{"formula": "SiGe2As3", "sg": "No. 12", "xc": "ML-optB86b-vdW", "formation energy [eV/atom]": -0.02}
{"formula": "TiN–CdS(000-1) interface", "xc": "ML-r2SCAN", "γ_int [J/m2]": 0.84}
{"formula": "CsUVO6", "sg": "No. 14", "case": "(011) surface plane, from the bulk band edges", "xc": "ML-r2SCAN", "VBM depth below vacuum [eV]": 6.62}
{"formula": "Rh(111)/orthorhombic perovskite-type LaInO3(100) stack", "xc": "ML-r²SCAN+rVV10 with HSE06 band edges", "n-type SBH [eV]": 1.84}
{"formula": "Ca4P6N12S", "sg": "No. 217", "case": "missing nitrogen atom (v_N)", "xc": "ML-r²SCAN with HSE06 band edges", "remark": "further charges may be stable", "trap level Et − Ev (-1/0) [eV]": 3.23}
{"formula": "C7H11ClCu5", "sg": "No. 2", "xc": "ML-r²SCAN+rVV10", "bulk modulus B [GPa]": 22.8}
{"formula": "MgGe4Se5", "sg": "R-3m", "xc": "ML-r²SCAN+rVV10", "formation energy [eV/atom]": -0.41}
{"formula": "Zr in Pt at 650 K", "xc": "ML-r2SCAN", "grain boundary segregation free energy [eV]": -0.17}
{"formula": "Na6ZnBi5", "sg": "No. 59", "xc": "ML-r²SCAN+rVV10", "shear modulus G [GPa]": 13.1}
{"formula": "KTlRe2O8", "sg": "No. 1", "case": "(100) surface plane, from the bulk band edges", "xc": "ML-r2SCAN", "VBM depth below vacuum [eV]": 7.36}
{"formula": "MgTe0.5625Se0.4375/MgTe0.375Se0.625 interface grown on ZnTe(110)", "xc": "ML-HSE06+SOC", "remark": "this method failed a lab check", "conduction-band edge of the second layer above that of the first layer [eV]": -0.16}
{"formula": "S7H10Al3FNO12As3", "sg": "No. 2", "case": "missing arsenic atom (v_As)", "xc": "ML-DD-RSH-CAM", "remark": "further charges may be stable", "trap level Et − Ev (0/+1) [eV]": 2.95}